Estimates, from a fitted model

# ML-estimated m_e* [m_e]; ML-estimated band gap [eV]; ML-estimated melting point T_m [K]; ML-estimated enthalpy of formation [eV/atom]
tristrontium diantimonide (Sr3Sb2) 0.438 1.20 1695 -1.14
lithium cadmium arsenide (LiCdAs) 0.061 0.60 1211 -0.55
MgCd5Te6S6 0.412 1.68 946 -0.49
lithium calcium phosphide (Li4CaP2) 0.475 2.21 1400 -0.95
Ca2Zn(FeO3)2 8.0 2.06 1649 -2.34
cesium mercury sulfide (Cs2HgS2) 0.63 3.31 894 -1.01
Cd0.9Be0.1As2 0.173 1.06 920 -0.09
Tl3SbTe4 0.173 0.36 705 -0.22